Estimates for ideal, clean interfaces

Formula & Functional & Remark & Work of separation W_sep [J/m²] \\
\hline
NbPd3 (101) on top of Pd2Si (11-21) & estimated r2SCAN+rVV10 & - & 3.73 \\
cubic TaN (100) on top of BiOBr (001) & estimated r2SCAN+rVV10 & this method failed a lab check: work of separation & 0.63 \\
LiPb (01-12) on top of LiZnP (110) & estimated r2SCAN+rVV10 & this method failed a lab check: work of separation & 0.68 \\
CoPt (100) on top of Er2O2Se (0001) & estimated r2SCAN+rVV10 & this method failed a lab check: work of separation & 1.86 \\
P4/mmm CuAu(101) on Cmcm NbB(001) & estimated r2SCAN+rVV10 & - & 3.46 \\
TmAu (100) on top of TiO2 (101) [I41/amd] & estimated r2SCAN+rVV10 & this method failed a lab check: work of separation & 2.54 \\
P63/mmc Zr2InN(0001) on P4/nmm BaZrN2(001) & estimated r2SCAN+rVV10 & this method failed a lab check: work of separation & 1 \\
Sb(0001) on TaB(101) (CrB structure) & estimated r2SCAN+rVV10 & this method has passed no lab check, and failed one on pairs that react & 1.55 \\
ZrSi (010) on top of KHoS2 (10-14) & estimated r2SCAN+rVV10 & this method failed a lab check: work of separation & 0.7 \\
BaSiO3 (001) on top of tetragonal GeO2 (100) & estimated r2SCAN+rVV10 & - & 0.66 \\
tetragonal HfO2 (100) on top of Bi4Si3O12 (110) & estimated r2SCAN+rVV10 & - & 1.41 \\
Bi2Ru2O7 (100) on top of Mo (100) & estimated r2SCAN+rVV10 & - & 3.9 \\
Ti (0001) bonded to TiAl-terminated Ti3AlN (111) (antiperovskite type) & estimated r2SCAN+rVV10 & this method has passed no lab check, and failed one on pairs that react & 4.35 \\
I41md TaAs(101) on Immm LiC(101) & estimated r2SCAN+rVV10 & this method failed a lab check: work of separation & 0.97 \\
Ta5Si3 (101) on top of HfO2 (011) [Pbca] & estimated r2SCAN+rVV10 & this method failed a lab check: work of separation & 2.35 \\
Ccce AuSn4(010) on P63/mmc GaSe(0001) & estimated r2SCAN+rVV10 & this method failed a lab check: work of separation & 0.31 \\
PaAs (100) on top of bcc W (100) & estimated r2SCAN+rVV10 & - & 3.55 \\
Ni5Ge3 (100) on top of VB (010) & estimated r2SCAN+rVV10 & - & 4.7 \\
LaRh2 (100) on top of C-type Pr2O3 (100) & estimated r2SCAN+rVV10 & this method failed a lab check: work of separation & 2 \\
P63/mmc Cd(10-11) on I4/mmm ZrAl3(001) & estimated r2SCAN+rVV10 & - & 1.89 \\
tetragonal MoO2 (100) on top of SrO (100) & estimated r2SCAN+rVV10 & this method failed a lab check: work of separation & 0.92 \\
PrMg (100) on top of CoAl (100) & estimated r2SCAN+rVV10 & - & 4.01 \\
NbO (100) on top of AlInAs2 (001) [zincblende (100)] & estimated r2SCAN+rVV10 & this method failed a lab check: work of separation & 1.96 \\
Nb3B4 (001) on top of TaN (10-11) [P-6m2] & estimated r2SCAN+rVV10 & - & 3.83 \\